Surrogate-model predictions

{"compound": "P63/mmc Zr3Al3C5(0001)/Pm-3m YAg(111) junction", "method": "estimated r²SCAN+rVV10", "work of separation (WoS) [J/m2]": 2.37}
{"compound": "Pm-3m TbHg(100)/Pm-3m YZn(111) junction", "method": "estimated r²SCAN+rVV10", "work of separation (WoS) [J/m2]": 2.64}
{"compound": "P6/mmm YSi2(11-20)/Fm-3m ScAs(100) junction", "method": "estimated r²SCAN+rVV10", "work of separation (WoS) [J/m2]": 0.9}
{"compound": "P63mc Ru7B3(10-10)/P63/m Ti3Se4(10-10) junction", "method": "estimated r²SCAN+rVV10", "work of separation (WoS) [J/m2]": 2.79}
{"compound": "P6222 NbGe2(10-10)/Pna21 MgSiN2(100) junction", "method": "estimated r²SCAN+rVV10", "remark": "this method failed a lab check: work of separation", "work of separation (WoS) [J/m2]": 2.4}
{"compound": "Im-3m Ra(110) on Pm-3m TbZn(100)", "method": "estimated r²SCAN+rVV10", "work of separation (WoS) [J/m2]": 1.33}
{"compound": "I-43d Y2C3(110)/P-1 Te3SeO8(001) junction", "method": "estimated r²SCAN+rVV10", "remark": "this method failed a lab check: work of separation", "work of separation (WoS) [J/m2]": 1.54}
{"compound": "R32 Ni3Se2(01-12) on P6/mmm TaB2(10-11)", "method": "estimated r²SCAN+rVV10", "work of separation (WoS) [J/m2]": 1.47}